A fitted model's guesses for possibly hypothetical materials (not calculations).

With ML-r2SCAN meta-GGA, we obtain for amorphous Ta36Zr28Al18Hf18 oxide (remark: a learned potential made the glass) an ε(0) of 18.1.
With ML-r2SCAN+rVV10 with HSE06 band edges, we obtain for a film of NdPt2(100) on MgO2H2(0001), fit 2 (remark: this method failed a lab check; 4f levels left out) an n-SBH of 1.49 eV.
Calculations on LuCu2KSb2S6 (space group P63/m) with ML-HSE06 hybrid DFT yield a static relative permittivity of 18.4.
With ML-r2SCAN+rVV10, we obtain for Zn2Si2IrRh3S12 (space group P41212) a CBM effective mass of 0.95 m_e.
Calculations on a NbGa3/Si(110) Schottky junction, with interfacial W with ML-r2SCAN with HSE06 band edges (remark: this method failed a lab check) yield an n-SBH of 0.51 eV.
Calculations on MgZn2-type Re2Y(10-10) surface with ML-r2SCAN meta-GGA yield a surface energy per unit area of 2.23 J/m^2.
Calculations on the NaInSe2(10-14)/cubic GeTe(100) interface with ML-r2SCAN+rVV10 with HSE06 band edges yield a hole barrier from the film into the substrate of -1.82 eV.
Calculations on amorphous bismuth oxynitride (N/(N+O) = 0.67) with ML-r2SCAN with HSE06's shift (remark: a learned potential made the glass; this method failed a lab check) yield an estimated Tauc band gap of 1.71 eV.
Calculations on Pt2Ni3Te(113) surface (space group P4/nmm) with an ML model of the study of adsorption in HSE06+D4 (starting from r2SCAN's structures) yield a ΔE_ads of S (HSE06-D4) of -1.43 eV.
Calculations on NaCsTe (space group P4/nmm) with ML-r2SCAN+rVV10 yield an isotropic average of the lattice thermal conductivity tensor at room temperature without isotopic disorder (phonon Boltzmann equation, r2SCAN meta-GGA) of 1.36 W/m·K.
With ML-HSE06 + SOC, we obtain for Zn0.1875Cd0.8125Se/InAs0.8125P0.1875 on InP(001) (remark: this method failed a lab check) a hole barrier from the first layer into the second layer of -0.78 eV.
With ML-r2SCAN with HSE06 band edges, we obtain for Sb on In's site in CaIn2S4 (space group Cccm) (remark: further charges may be stable) a (0/+) charge transition level above the VBM of 1.47 eV.
Calculations on a Hf5Si3/InGaAs2(110) Schottky junction with ML-r2SCAN meta-GGA yield an interfacial energy of 0.47 J/m^2.
With ML-r2SCAN+rVV10, we obtain for the Fe(110)/LaGaO3(120) interface (remark: this method failed a lab check) a work of separation of 1.86 J/m^2.
With ML-r2SCAN meta-GGA, we obtain for Bi and Pb on each other's sites in Bi2Pb2O7 (space group Fd-3m) (charge: 0) a formation energy of a close antisite pair of 0.82 eV.
Calculations on Bi2IrAu8 (space group C2/m) with ML-r2SCAN meta-GGA yield a formation energy from the elements of 0.10 eV atom⁻¹.
With ML-r2SCAN+rVV10 with HSE06 band edges, we obtain for the hexagonal CdS(11-20)/GeSe(100) interface a hole barrier from the film into the substrate of -1.36 eV.
Calculations on the (10-1) surface of Sr3BrH5 (space group C2/m) with ML-r2SCAN+rVV10 yield an ionisation energy of 4.78 eV.
Calculations on fluorine-site oxygen in LiSbF6 (space group R-3) with ML-HSE06 hybrid DFT (remark: further charges may be stable) yield a (0/+) charge transition level above the VBM of 1.90 eV.
With ML-r2SCAN+rVV10 with HSE06 band edges, we obtain for ML GaSe contacted by Ag(110) (remark: this method failed a lab check) an n-SBH of 0.53 eV.
With ML-r2SCAN+rVV10 with HSE06 band edges, we obtain for the Cu(111)/Si2N2O(010) interface an n-SBH of 4.25 eV.
Calculations on Y3S5 (space group P21/c) with ML-HSE06 hybrid DFT yield a high-frequency relative permittivity of 6.87.
With ML-r2SCAN meta-GGA, we obtain for Ni28Zn7V4ScHf8 (space group P3m1) a bare plasma frequency ωpl of 1.70 eV.
Calculations on Ta3TlCr2Fe2O18 (space group P-3) with ML-r2SCAN meta-GGA yield a shear modulus of 32.4 GPa.